Surrogate-model predictions for real and hypothetical materials (not calculations)

* GdGe2Mo2PdTi5 (P-62m): ML-DFT-PBEsol intrinsic resistivity at 300 K 62 uOhm cm
* As12Fe3RhY (P2/c): ML-DFT-HSE06 estimated E_gap 0.5 eV
* AgGe2S14Y6 (P1): ML-r2SCAN and r2SCAN+rVV10 static dielectric constant κ 18
* Al3Sc(111) on a HfC(110) substrate: ML-r2SCAN+rVV10 (remark: this method failed a lab check) ideal work of separation (W_sep) 3.9 J m⁻²
* Rh3Te2/AlGaAs2(110) interface: ML-DFT-r2SCAN interface energy 0.3 J m⁻²
* TiAl3/InGaAs2(110) interface: ML-DFT-r2SCAN interface energy 1.0 J m⁻²
* C7H4N4O3Zn (P21/c): ML-r2SCAN+rVV10 formation enthalpy -0.3 eV atom⁻¹
* AsLiSSr2 (P-6): ML-r2SCAN+rVV10 estimated E_gap 1.6 eV
* Co2PtW (Fm-3m): ML-DFT-r2SCAN unscreened plasma frequency 3.4 eV
* TiAl(101) on a TeO2(101) substrate: ML-r2SCAN+rVV10 with HSE06 band edges n-type Schottky barrier height 1.6 eV
* ordered Hf0.75Ti0.25 (P4/mmm): ML-DFT-r2SCAN unscreened plasma frequency 4.1 eV
* GeMg3Rh4 (I4/mmm): ML-DFT-r2SCAN estimated E_gap 0.0 eV
* B4Ga3O12Sr (P4bm): ML-DFT-r2SCAN estimated E_gap 0.0 eV
* AlBiSe3 (Ama2): ML-r2SCAN+rVV10 CBM effective mass 0.4 m_e
* Se2Si (I-42d), arsenic-for-selenium substitution (AsSe): an ML model of the study of a defect (r2SCAN+rVV10, against HSE06's band edges) (remark: further charges may be stable) defect formation energy at mid-gap under the most favorable growth conditions 0.9 eV
* glassy Si0.5La0.3Sr0.2O1.326N0.216: ML-DFT-r2SCAN (remark: a learned potential made the glass) energy of formation (E_form) -3.0 eV atom⁻¹
* amorphous SiO2/HfO2 with an oxide layer of 75% Cs and 25% C: ML-DFT-r2SCAN (remark: a learned potential made the glass; this method failed a lab check; the HfO2 is largely crystalline) threshold voltage shift ΔV_th -1.97 V
* F4RaZn (Ccc2), (100) facet: ML-DFT-r2SCAN surface energy σ 0.5 J m⁻²
* AgMg(110) on a zinc blende-structured BN(110) substrate: ML-r2SCAN+rVV10 with HSE06 band edges n-type Schottky barrier height 2.3 eV
* Cd16InMg15NSe31 (Cm): ML-HSEsol formation enthalpy -1.0 eV atom⁻¹
* Hf5Rh5Zr (C2/m): ML-DFT-r2SCAN formation enthalpy -0.8 eV atom⁻¹
* glassy 52.2MgO-24.2Al2O3-20.4SiO2-3.2Sc2O3 (mol%): ML-r2SCAN+rVV10 (remark: a learned potential made the glass) material density 3.0 g/cm3
* Bi2STe2 (R3m), tin-for-bismuth substitution (SnBi): ML-r2SCAN+rVV10 with HSE06 band edges (remark: further charges may be stable) acceptor ionization energy (0/-1) 0.2 eV
* BaY2Cr2O7 (I4/mmm): ML-DFT-HSE06 high-frequency dielectric constant 4.5
* bilayer CuP2Cl: ML-r2SCAN+rVV10 (remark: this method failed a lab check) interfacial work of separation 0.30 J m⁻²
* Ag2BaPo3SSi (P1): ML-r2SCAN and r2SCAN+rVV10 high-frequency dielectric constant 10
* O3RaSi (Pnma): ML-DFT-r2SCAN (remark: without LO-TO splitting) highest-frequency Γ mode without LO–TO splitting 1049 1/cm
* Ga4Si2Zr (C2/m), (22-1) facet: ML-DFT-r2SCAN surface energy σ 0.8 J m⁻²
* glassy Si28C42N6H24 (mass density 2.309 g cm⁻³): ML-DFT-r2SCAN (remark: a learned potential made the glass) static dielectric constant ε_0 8
* Ca4CoPdZn3 (C2/m): ML-DFT-r2SCAN formation enthalpy -0.3 eV atom⁻¹
* CuPd4Zn8 (Pmm2): ML-DFT-r2SCAN modulus of elasticity in shear 40 GPa
* TaIn6Ag (Amm2): ML-DFT-r2SCAN estimated E_gap 0.0 eV